Machine-learning estimates for real and hypothetical materials:

When BaSi₃/HfO₂, with 4.5 O/nm² at the interface is calculated with ML-r2SCAN (remark: a learned potential made the glass), the rigid work of separation is 2.58 J/m^2.
We ran ML-r2SCAN on crystalline Nb₃TiC₄/ZrO₂ (remark: a learned potential made the glass) and found that its rigid work of separation is 1.66 J/m^2.
When ScSi/Al₂O₃ is calculated with ML-r2SCAN (remark: a learned potential made the glass), the rigid work of separation is 2.46 J/m^2.
When crystalline W₃TaC₄/ZrO₂, with 4.5 O/nm² at the interface is calculated with ML-r2SCAN (remark: a learned potential made the glass), the rigid work of separation is 3.33 J/m^2.
We ran ML-r2SCAN on Pt3Re on amorphous HfO2 (remark: a learned potential made the glass) and found that its rigid work of separation is 1.66 J/m^2.
We ran ML-r2SCAN on crystalline Ti₃ZrN₄/HfO₂ (remark: a learned potential made the glass) and found that its rigid work of separation is 1.89 J/m^2.
When largely disordered Ca₃Nb/ZrO₂, with 4.5 O/nm² at the interface is calculated with ML-r2SCAN (remark: a learned potential made the glass), the rigid work of separation is 3.83 J/m^2.
When FeSi₃/HfO₂ is calculated with ML-r2SCAN (remark: a learned potential made the glass), the rigid work of separation is 1.64 J/m^2.